Rough figures, taken from calculations and perturbed at random

Calculations on In(Co) diffusing via V(Co) in Co (hcp) with approximate r2SCAN yield a long-range migration barrier (in all three dimensions) of 1 eV. Calculations on Pt interstitial carrying total charge +2 in crystalline InGaZnO4, with Ga and Zn ordered in rows with approximate r2SCAN yield a migration enthalpy (along [0 1 0]) of 2.24 eV. With approximate r2SCAN, we obtain for vacancy-mediated Hf diffusion in AlAs [F-43m] (zinc-blende, on Al's site, paired with a vacancy of Al, charge -2) a rate-limiting migration barrier (in all three dimensions) of 1.74 eV. Calculations on the Be interstitial with charge +2 in Hf0.5Zr0.5O2 in hafnia's polar orthorhombic form, with Hf and Zr in alternate (001) planes with approximate r2SCAN yield a hopping barrier for long-range diffusion (along [1 0 0]) of 0.95 eV. Calculations on Zr atom at an interstitial site in charge state +4 in rock-salt MgO with approximate r2SCAN (remark: 1 of the search's elastic bands or relaxations gave no result, which could hide a lower path; r2SCAN's barrier changed by -0.43 eV from the smaller supercell to the larger, so it may not be converged in the cell's size) yield a migration barrier (in all three dimensions) of 3.59 eV. Calculations on Li atom at an interstitial site in charge state +1 in bulk 2H-MoS2 with approximate r2SCAN yield a long-range migration barrier (within the (0 0 1) plane) of 0.56 eV. Calculations on Zr migration by the vacancy mechanism in GeO2 [P42/mnm] (rutile, on Ge's site, paired with a vacancy of Ge, charge -4) with approximate HSE06 yield a migration barrier (along [1 1 0]) of 3.7 eV. With approximate HSE06, we obtain for interstitial P diffusion in SnO2 [P42/mnm] (rutile, charge +3) (remark: At the lowest form or the saddle a carrier is only weakly bound, and spreads over much of the supercell) a migration barrier (along [0 0 1]) of 1.57 eV.